Estimated by a model fitted to DFT

When body-centered cubic sodium(100)/cubic Co2MnGa(110) is calculated with surrogate r2SCAN+rVV10, the work of separation is 1.27 J/m2.

When rhombohedral HgIn(01-12)/monoclinic hafnium tritelluride (001) is calculated with surrogate r2SCAN+rVV10, the work of separation is 0.67 J/m2.

We ran surrogate r2SCAN+rVV10 on P6/mmm NbAu2(11-20) on Fm-3m Li2S(110) (remark: this method failed a lab check: work of separation) and found that its work of separation is 1.41 J/m2.

We ran surrogate r2SCAN+rVV10 on tetragonal Si3Ge(210) [diamond structure (310)]/cubic silver bromide (100) and found that its work of separation is 1.11 J/m2.

We ran surrogate r2SCAN+rVV10 on Cmmm Nb5B6(010) on F-43m AlP(110) (remark: this method failed a lab check: work of separation) and found that its work of separation is 2.86 J/m2.

We ran surrogate r2SCAN+rVV10 on Fd-3m ZnCr2O4(100) on Pm-3m CsBr(110) and found that its work of separation is 0.57 J/m2.

We ran surrogate r2SCAN+rVV10 on silicon carbide (110) [F-43m]/β-BeO2H2(001) and found that its work of separation is 2.3 J/m2.

When Cmc21 Zn2PN3(100) on P-3m1 SrMg2Sb2(0001) is calculated with surrogate r2SCAN+rVV10, the work of separation is 1.1 J/m2.

When rhombohedral nickel carbide (10-14)/cubic cadmium telluride (110) is calculated with surrogate r2SCAN+rVV10 (remark: this method failed a lab check: work of separation), the work of separation is 2.23 J/m2.

We ran surrogate r2SCAN+rVV10 on orthorhombic barium zinc oxysulfide (011)/4H-CdBr2(0001) [4H polytype] and found that its work of separation is 0.33 J/m2.

We ran surrogate r2SCAN+rVV10 on Pm-3m LaAlO3(100) on F-43m AlP(100) and found that its work of separation is 2.06 J/m2.

We ran surrogate r2SCAN+rVV10 on cubic germanium telluride (100)/trigonal CaCd2As2(10-11) and found that its work of separation is 0.58 J/m2.